Estimates from a network trained on simulations for known or invented materials (not simulated directly).

Nb17Al12NiAs6 (C2/m)
functional: ML-r2SCAN
plasma frequency: 2.0 eV

La3AuGa3Ge2 (P-62m, hexagonal)
functional: ML-r2SCAN
plasma frequency: 3.0 eV

Li2Pt3B (P4_332, cubic)
functional: ML-r2SCAN
plasma frequency: 3.1 eV

BaY3Sn3GeBi2 (P4mm, tetragonal)
functional: ML-r2SCAN+rVV10
plasma frequency: 4.0 eV

Sc3Pd12Al (P4/mmm)
functional: ML-r2SCAN
plasma frequency: 3.8 eV

ScMnZn8Cu4Rh5 (P2_1/m, monoclinic)
functional: ML-r2SCAN
plasma frequency: 3.3 eV

Y2MgRh4Al (P-6m2, hexagonal)
functional: ML-r2SCAN
plasma frequency: 3.5 eV

Sr2Au4Ga3Al (P-4m2, tetragonal)
functional: ML-r2SCAN
plasma frequency: 5.0 eV

Ca8Cu5Au (I-4, tetragonal)
functional: ML-r2SCAN
plasma frequency: 2.9 eV

Sc2CoRh (P4/mmm, tetragonal)
functional: ML-r2SCAN
plasma frequency: 3.8 eV

ZrFeSi (P-62m, hexagonal)
functional: ML-r2SCAN
plasma frequency: 2.0 eV

MgV4Os5 (I-4, tetragonal)
functional: ML-r2SCAN
plasma frequency: 2.8 eV

Rh3Ge (I4/mmm, tetragonal)
functional: ML-r2SCAN
plasma frequency: 3.4 eV

ScRhAu (P-62m, hexagonal)
functional: ML-r2SCAN
plasma frequency: 3.4 eV

Ti3MnRu4 (P4/mmm, tetragonal)
functional: ML-r2SCAN
ħω_p (r²SCAN): 4.0 eV

LaAgZn2Al (Imm2, orthorhombic)
functional: ML-r2SCAN
plasma frequency: 5.0 eV

ScHf2Pd4Si4 (Immm, orthorhombic)
functional: ML-r2SCAN
plasma frequency: 2.5 eV

Sr2AlPt (Amm2, orthorhombic)
functional: ML-r2SCAN
plasma frequency: 3.7 eV

Mn2NiGe2Ru2 (R-3m, rhombohedral)
functional: ML-r2SCAN
plasma frequency: 3.7 eV

SrBaBi2 (Cmcm)
functional: ML-r2SCAN+rVV10
plasma frequency: 2.1 eV

LaYCo4 (Pmmm, orthorhombic)
functional: ML-r2SCAN
plasma frequency: 2.1 eV

Pd2PtZn6 (C2/c, monoclinic)
functional: ML-r2SCAN
plasma frequency: 5.8 eV

Y2Hf2AlCuB2 (Pmm2, orthorhombic)
functional: ML-r2SCAN
plasma frequency: 3.1 eV

Y4Si2C (C2/m, monoclinic)
functional: ML-r2SCAN
plasma frequency: 2.1 eV

FPtPd2 (Pnma, orthorhombic)
functional: ML-r2SCAN
plasma frequency: 2.9 eV

Ti2Co4GaAl (P4/mmm)
functional: ML-r2SCAN
plasma frequency: 3.5 eV

CaPtBi3 (Pmn2_1, orthorhombic)
functional: ML-r2SCAN+rVV10
plasma frequency: 3.4 eV

Ni17S18 (R-3m, rhombohedral)
functional: ML-r2SCAN
plasma frequency: 2.4 eV

ScZr2PdCu2In3 (Amm2, orthorhombic)
functional: ML-r2SCAN
plasma frequency: 2.7 eV

Zr10RhMnSb4 (I422, tetragonal)
functional: ML-r2SCAN
plasma frequency: 2.1 eV

YV4N8 (R-3m)
functional: ML-r2SCAN
plasma frequency: 1.9 eV

HfZr3Al7Zn5 (P-62m, hexagonal)
functional: ML-r2SCAN
plasma frequency: 3.1 eV